These calculated values have been blurred a little, so none is exact

rutile SnO2 (space group P42/mnm), F on O's site next to a vacancy of O / approximate HSE06 hybrid DFT / (3+/+) defect level above the top of the valence band 2.34 eV
ZnTe (space group F-43m), Mo migration by the interstitial mechanism, zinc-blende, charge 0 / approximate HSE06 hybrid DFT (remark: The search reached its limit of time before it had tried every likely hop, so a lower path is likelier than usual; At the highest saddle the closed shell isn't the lowest electronic state; If the spin changes on the way, to 4 unpaired electrons, the barrier in r2SCAN could be as low as 0.58 eV; If the spin changes on the way, to 4 unpaired electrons, the barrier in HSE06 could be as low as 0.59 eV; If the spin changes on the way, to 2 unpaired electrons, the barrier in r2SCAN in the smaller cell could be as low as 1.16 eV) / migration energy (Em) for three-dimensional transport 1.87 eV
cubic Y2O3 (space group Ia-3), interstitial H next to interstitial H / approximate HSE06 hybrid DFT / binding energy of the complex (isolated defects minus complex) for H_i (q = -1) + H_i (q = -1) -> (H_i–H_i) (q = -2) -0.36 eV
β-silicon nitride, Al incorporated on the Si sublattice complexed with Al incorporated on the Si sublattice / approximate HSE06 hybrid DFT / binding energy of the complex (isolated defects minus complex) for neutral defects -0.18 eV
silicon-I, substitutional Zn complexed with substitutional Ge / approximate HSE06 hybrid DFT / binding energy of the complex (isolated defects minus complex) for Ge_Si (q = 0) + Zn_Si (q = 0) -> (Ge_Si–Zn_Si) (q = 0) 0.06 eV
wurtzite AlN (space group P63mc), Ga on Al's site next to Y on Al's site / approximate HSE06 hybrid DFT / binding energy of the complex (isolated defects minus complex) for Ga_Al (q = 0) + Y_Al (q = 0) -> (Ga_Al–Y_Al) (q = 0) 0.09 eV
wurtzite zinc oxide, Sn incorporated on the Zn sublattice complexed with Si incorporated on the Zn sublattice / approximate HSE06 hybrid DFT (remark: Si_Zn–Sn_Zn(+4) may not be converged) / (4+/2+) defect level below the bottom of the conduction band 1.41 eV
tetragonal zirconium silicate (ZrSiO4) (space group I41/amd, no. 141), La diffusing interstitially, zircon-type, 3+ charge state / approximate HSE06 hybrid DFT (remark: In r2SCAN a form with the displaced host atom further from the guest, or the host further rearranged, lies up to 0.2 eV below the lowest compact form) / migration barrier along [0 0 1] 1.64 eV